Within ML-r²SCAN, SrNi$_9$P$_5$ (P6$_3$/mmc, hexagonal) is found to have an interband contribution to ε$_2$ at 1 eV of 30.2. Within ML-r2SCAN+rVV10, YLi₂RbCl₆ (#146) is found to have a hole effective mass in the ab plane of 8.2 m₀.